| formula | symmetry | case | theory | remark | result |
|---|---|---|---|---|---|
| Sr14Al8Ge3 | R-3 | - | ML-r2SCAN | - | ΔEf -0.37 eV per atom |
| Sr2IrNbO6 | P-3 | - | ML-r2SCAN+D4 | - | bulk modulus K 186 GPa |
| Cr2BaS | Cmcm | - | ML-r2SCAN | - | modulus of elasticity in shear 28.9 GPa |
| Mn3Ni4Ge4Ru | P1 | (101)-oriented surface | an ML model of the study of adsorption in HSE06 (starting from r2SCAN's structures) | - | HSE06 adsorption energy of Cl -1.41 eV |
| amorphous Al2O3/Zn3Y interface | - | - | ML-r2SCAN | a learned potential made the glass | unrelaxed Wad 2.03 J/m² |
| La6SnGe | C2 | (100)-oriented surface | ML-r2SCAN | - | WF 2.70 eV |
| Ir2GeS6 | C2/m | vacant Ge site (VGe), optimal growth conditions for forming the defect | ML-r2SCAN+rVV10 with HSE06 band edges | further charges may be stable | formation energy for EF in the middle of the band gap 2.27 eV |
| amorphous SiO2/largely disordered Al interface | - | - | ML-r2SCAN | a learned potential made the glass | unrelaxed Wad 0.96 J/m² |
| amorphous HfO2/crystalline NbTaN2 interface, interfacial oxygen 7 nm⁻² | - | - | ML-r2SCAN | a learned potential made the glass | unrelaxed Wad 4.37 J/m² |
| Ba2AgC | Cmce | - | ML-r2SCAN | - | plasma energy ħω_p 2.40 eV |
| O in Au at 600 K | - | - | ML-r2SCAN | - | Gibbs free energy of grain boundary segregation -0.37 eV |
| Ba3Ni4 | P-3m1 | (0001)-oriented surface | ML-RPBE | - | *CO adsorption energy ΔE from RPBE -0.48 eV |
| CaAg contact to GaSb(110) | - | - | ML-r2SCAN | - | γ_int -0.98 J/m² |
| ThHfSnO6 | Pna21 | (100) surface, from the bulk band edges | ML-r2SCAN | - | ionization potential 7.13 eV |
| Y2VCoMoN5 | R3m | - | ML-r2SCAN | - | bulk modulus K 217 GPa |
| monoclinic Co2Al9(001) contact to orthorhombic Mg2SiO4(010) | - | - | ML-r2SCAN+rVV10 with HSE06 band edges | this method failed a lab check | n-type Schottky barrier 2.00 eV |